Ba6NiAg2 in P21/c by ML-r²SCAN+rVV10 → bulk modulus B_0 14 GPa
Ni₂MoO₆ in P3̄1m by ML-r²SCAN+U (remark: without LO-TO splitting) → highest Γ-point phonon frequency 757 cm⁻¹
Bi4Cu4S9 in Pnma, Cl on S's site, in the growth that favours it most by ML-r²SCAN with HSE06 band edges (remark: further charges may be stable) → defect formation energy E^f for a mid-gap Fermi level 0.4 eV
Na₃AlO₃ in C2/m by ML-HSE → predicted electronic band gap 4.6 eV
NbCoNiPd in Pmmm by ML-r²SCAN → bulk modulus B_0 218 GPa
SrZrSiO₅ in C2/c by ML-r²SCAN → CBM effective mass 1.3 m0
Co13Si2 in P-1, (101) surface by ML-r²SCAN → work function 4.6 eV
Sr3CoSb2O9 in Cccm by ML-r²SCAN+U (remark: without LO-TO splitting) → highest Γ-point phonon frequency 789 cm⁻¹
InAs₁₋ₓPₓ (x = 0.8125)/InSb₁₋ₓPₓ (x = 0.3125) interface, coherently strained to (110)-oriented In₀.₅₆₂₅Ga₀.₄₃₇₅Sb by ML-HSE06 with spin–orbit coupling (remark: this method failed a lab check) → conduction band offset of the second layer with respect to the first layer 0.4 eV
Ru with Zn in solid solution (400 K) by ML-r²SCAN → GB segregation free energy -0.5 eV
crystalline MoZrC₂/a-HfO₂ stack, with 2 interfacial O atoms per nm² by ML-r²SCAN (remark: a learned potential made the glass) → ideal work of separation with unrelaxed surfaces 3.4 J/m²
BaLa₂Al₃ in P4/mmm by ML-r²SCAN → plasma energy ħω_p 3.2 eV
MoSi2 on Ge(110) by ML-r²SCAN → interfacial energy γ 1.8 J/m²
Al₃Sc (111)/orthorhombic perovskite-structured NaTaO₃ (001) by ML-r²SCAN+rVV10 with HSE06 band edges → electron Schottky barrier 0.0 eV
In₂CoAs₈ in P4/mmm by ML-r²SCAN → E_f 0.0 eV per atom
Im-3m K(111) on Fm-3m PrN(100) by ML-r²SCAN+rVV10 with HSE06 band edges (remark: this method failed a lab check; 4f levels left out) → electron Schottky barrier -0.5 eV
NiSi(GdO3)2 in R-3, (0001) surface by ML-r²SCAN → ionization energy 5.0 eV
AcGeBO5 in P31 by ML-r²SCAN, quasi-harmonic to first order → direction-averaged linear expansion coefficient α_L(300 K) computed with the r2SCAN functional 4 ppm/K
bcc calcium, vanadium dissolved at low concentration by ML-r²SCAN → dissolution energy from the elemental solute 1.2 eV
monoclinic HfSe₃ (001)/orthorhombic Au₂O₃ (010) heterointerface by ML-r²SCAN+rVV10 with HSE06 band edges → valence band offset of the film with respect to the substrate 0.5 eV
β-Al₁.₂₅In₀.₂₅Ga₀.₅O₃/β-(AlₓGa₁₋ₓ)₂O₃ (x = 0.75) interface, coherently strained to (010)-oriented β-Ga₂O₃ by an ML model of a dielectric-dependent hybrid with spin–orbit coupling (remark: this method failed a lab check) → valence band offset of the first layer with respect to the second layer 0.0 eV
Zn₃GeSe₅ in P2/m by ML-r²SCAN → shear elastic modulus 20 GPa
amorphous 39Al₂O₃-31P₂O₅-30Ta₂O₅ (mol%) by ML-r²SCAN+rVV10 (remark: a learned potential made the glass) → modulus of elasticity 77 GPa
Na₇Sr₈LiRh₈F₄₈ in I4/m by ML-r²SCAN → CBM effective mass 15 m0